Machine-learning estimates, not calculations

## hafnia in Pca21, P atom occupying a Hf lattice site next to a Te atom occupying an O lattice site (PHf–TeO)
ML-HSE06 hybrid DFT results
binding energy (positive if they attract) (P_Hf(-1) + Te_O(0) → P_Hf–Te_O(-1)): 1.59 eV